Estimates, from a fitted model

# ML-estimated band gap [eV]; ML-estimated thermal conductivity [W/(m K)]; ML-estimated enthalpy of formation ΔH_f [eV/atom]; ML-estimated Debye temperature [K]
Rb9TlZnCr6I30 | 1.26 0.373 -1.0 116
Rb3AgCu2Sb4S10 | 1.67 0.57 -0.58 198
Cu3Cd2In3S6.4Se1.6 | 1.58 2.13 -0.63 237
KRb(BSe4)2 | 2.44 0.93 -0.55 165
PbS3 | 1.58 1.34 -0.32 185
TeSbS | 0.96 1.15 -0.19 178
K0.01Li5.99PS5I | 3.46 1.39 -1.2 295
MoSe1.91Te0.09 [P63/mmc] | 1.45 21.5 -0.76 254
RbH2(VS3)3 | 1.29 1.19 -0.77 217
BaY2O4 | 5.22 2.62 -3.7 427
CaGeAs2 [I-42d] | 1.12 3.57 -0.59 233
K2SCl6 | 2.53 0.97 -1.1 202
KNd0.97Pr0.03SiS4 | 3.48 1.09 -1.7 241
Na0.1K0.4GeBa1.75Te4 | 1.19 0.51 -1.2 143
HgBrF0.08Cl0.92 | 3.35 0.358 -0.70 109
Sr3Y2(VO4)4 | 3.12 2.42 -3.1 406
Bi2S0.7Se0.3I2O11 | 3.69 0.83 -0.9 229
Na2.8Y0.94Nb0.06Br6 | 4.06 0.76 -1.9 164
Hf3WN6 | 1.85 5.2 -1.3 404
KZn2BI2O3 | 5.39 1.75 -1.8 193
Sr4Sb2.94Bi0.06O8Cl | 3.31 1.30 -2.4 277
SmTlSe2 | 1.48 1.04 -1.5 179
O2PRbS | 4.71 1.65 -2.0 205
CuLiS3 | 1.33 6.0 -0.57 326
HoTiBr7 | 2.04 0.72 -1.7 132
C0.9975Ge0.0025 | 5.42 1769 -0.03 2201
TiZn2GeO6 | 3.56 3.24 -2.3 539
Ba2ZnP2 | 1.28 1.28 -1.0 242
Be2SiSe4 | 3.07 6.5 -0.80 331
Ba3TlGeI2Cl | 1.10 0.490 -1.6 143
Ca0.9NNbO2Sr0.1 | 2.20 2.83 -2.5 508
Zr2S0.96O0.04N2 | 2.94 10.8 -2.0 504